# Approximate values from a learned model for real and hypothetical materials

ML-r2SCAN gives triclinic Ba1 Ge4 N4 O4 Sr1 (space group P1) a max. thickness-mode k² of 1.90 %.
ML-r2SCAN+rVV10 and r2SCAN predicts that triclinic In2 Rb3 S3 Se6 (space group P1) has a max. thickness-mode k² of 1.85 %.
ML-r2SCAN+rVV10 and HSE06 predicts that CsPdCl3 (space group P6122) has a max. thickness-mode k² of 0.00 %.
ML-r2SCAN predicts that orthorhombic Ba3 Hf2 O7 (space group Fmm2) has a max. thickness-mode k² of 2.05 %.